Task: estimate the ML-r²SCAN+rVV10 result for the Os(10-10)/ML WSi2N4 contact.
Answer: unrelaxed work of separation 0.55 J/m²

Task: estimate the ML-DFT-r2SCAN result for Au2PbO4 (I4_1/a).
Answer: electronic permittivity by r2SCAN 9.2